Machine-learning estimates, not calculations

ML-estimated r2SCAN+rVV10 gives P6/mmm LaGa2(10-11) on P63/mmc La(0001) a work of separation of 1.95 J/m².